Task: estimate the ML-r²SCAN result for La3GdO6 [Ia-3, cubic].
Answer: total (electronic + ionic) dielectric constant 17.1

Q: What does ML-r2SCAN+U and HSE06 give for SrMnWO6 [P21/m, monoclinic]?
A: The total (electronic + ionic) dielectric constant is 15.8.

Task: estimate the ML-r²SCAN result for NaCaIrH6 [C2/c, monoclinic].
Answer: total (electronic + ionic) dielectric constant 8.6

Task: estimate the ML-r2SCANh result for NiPbPuO4F2 [P2/c, monoclinic].
Answer: total (electronic + ionic) dielectric constant 17.2

Q: What does ML-r2SCAN and r2SCAN+rVV10 give for NH4SCN [P21/c, monoclinic]?
A: The total (electronic + ionic) dielectric constant is 4.95.

Task: estimate the ML-HSEsol result for Bi2FeTe4 [R-3m, rhombohedral].
Answer: total (electronic + ionic) dielectric constant 62.7

Q: What does ML-r2SCANh give for NaCuZnIn2Te5 [P212121]?
A: The total (electronic + ionic) dielectric constant is 11.4.

Q: What does ML-r2SCANh give for Na2BeGeO4 [P1, triclinic]?
A: The total (electronic + ionic) dielectric constant is 6.46.

Task: estimate the ML-r2SCANh result for Li2GaAgCO6 [P-1, triclinic].
Answer: total (electronic + ionic) dielectric constant 8.3

Task: estimate the ML-r2SCAN and r2SCAN+rVV10 result for ordered SrSe0.2S0.8 [I4/mmm, tetragonal].
Answer: total (electronic + ionic) dielectric constant 10.3

Q: What does ML-r²SCAN give for Pb2Mn3O8 [C2/m]?
A: The total (electronic + ionic) dielectric constant is 21.5.

Q: What does ML-r2SCAN+U and HSE06 give for LuIn2AlO6 [R3, rhombohedral]?
A: The total (electronic + ionic) dielectric constant is 12.8.

Q: What does ML-r²SCAN give for HfScV4Bi3O18 [P42nm, tetragonal]?
A: The total (electronic + ionic) dielectric constant is 29.9.

Task: estimate the ML-r²SCAN result for C20H14Br2O2 [P-1, triclinic].
Answer: total (electronic + ionic) dielectric constant 4.05

Q: What does ML-r2SCAN+U and HSE06 give for Li7Nd6UTi8O30 [P21]?
A: The total (electronic + ionic) dielectric constant is 32.8.

Task: estimate the ML-r²SCAN result for LiCuB3S6 [Cc, monoclinic].
Answer: total (electronic + ionic) dielectric constant 7.6

Q: What does ML-r2SCANh give for La2(N3)NBr2 [C2/m, monoclinic]?
A: The total (electronic + ionic) dielectric constant is 10.3.

Q: What does ML-r²SCAN give for CuTiNbO5 [P212121, orthorhombic]?
A: The total (electronic + ionic) dielectric constant is 25.8.

Q: What does ML-r²SCAN give for ordered Mg0.2Hg0.8O [Pc, monoclinic]?
A: The total (electronic + ionic) dielectric constant is 12.8.

Q: What does ML-r2SCAN and HSE06 give for LiYMgWO6 [Cc, monoclinic]?
A: The total (electronic + ionic) dielectric constant is 18.2.

Q: What does ML-r²SCAN give for Ca2SiTiO6 [P-3m1, trigonal]?
A: The total (electronic + ionic) dielectric constant is 36.4.

Q: What does ML-r2SCAN and r2SCAN+rVV10 give for CdBe3Te4 [P-43m, cubic]?
A: The total (electronic + ionic) dielectric constant is 9.0.

Q: What does ML-r2SCAN+rVV10 and HSE06 give for InGaSe3S2 [P63/mmc]?
A: The total (electronic + ionic) dielectric constant is 11.7.

Q: What does ML-r²SCAN give for La8AuTa7O32 [P1]?
A: The total (electronic + ionic) dielectric constant is 29.0.